A fitted model's guesses for materials that may not exist.

Compound  Symmetry  Case  Method  Ionization potential [eV]
MgZn3O4  No. 160  (11-20) surface plane, from the bulk band edges  ML-r2SCAN  5.9
C7H9Cl4F2BrO  No. 2  (10-1) surface plane, from the bulk band edges  ML-r2SCAN+rVV10  6.4
La2BeSiO6  C2  (201) surface, from the bulk band edges  ML-HSE06  6.9
CrFeP  Pnma  (100) surface, from the bulk band edges  ML-HSE06  4.3